Estimated by a model fitted to DFT

[ML-predicted r²SCAN+rVV10] P63/mcm Zr5Ge3(10-10) on F-43m TiCoSb(110) (remark: this method failed a lab check: work of separation): work of separation (WoS) = 3.2 J/m2
[ML-predicted r²SCAN+rVV10] Ru (10-10) [P63/mmc]/TmOI (001) [P4/nmm] stack (remark: this method failed a lab check: work of separation): work of separation (WoS) = 0.8 J/m2
[ML-predicted r²SCAN+rVV10] P21/c Ba3As14(010) on P63/mmc MnTe(10-10): work of separation (WoS) = 0.6 J/m2
[ML-predicted r²SCAN+rVV10] Bi3Se4 (0001) [R-3m]/NdB6 (111) [Pm-3m] stack: work of separation (WoS) = 0.6 J/m2
[ML-predicted r²SCAN+rVV10] Mg (0001)/ruthenium diboride-structured OsB2 (210) interface (remark: this method has passed no lab check, and failed one on pairs that react): interfacial cleavage energy = 2.4 J/m2
[ML-predicted r²SCAN+rVV10] C2/m CuAl(001) on I4/m Ba2CaWO6(110) (remark: this method failed a lab check: work of separation): work of separation (WoS) = 1.6 J/m2
[ML-predicted r²SCAN+rVV10] Na2Te (110) [Fm-3m]/Ba4Sb2O (001) [I4/mmm] stack: work of separation (WoS) = 0.4 J/m2
[ML-predicted r²SCAN+rVV10] ZrTe (10-10) [P-6m2]/Zr2Ni (101) [I4/mcm] stack: work of separation (WoS) = 1.6 J/m2
[ML-predicted r²SCAN+rVV10] Nb5Se4 (110) [I4/m]/IrGe (101) [Pnma] stack: work of separation (WoS) = 1.7 J/m2
[ML-predicted r²SCAN+rVV10] Mg (10-10) [P63/mmc]/TaSi2 (0001) [P6422] stack: work of separation (WoS) = 2.1 J/m2
[ML-predicted r²SCAN+rVV10] Ti2AlN (0001) [P63/mmc]/NbGe2 (10-11) [P6222] stack: work of separation (WoS) = 4 J/m2
[ML-predicted r²SCAN+rVV10] Fm-3m CoSi2(110) on Pm-3m TiRu(111): work of separation (WoS) = 4.4 J/m2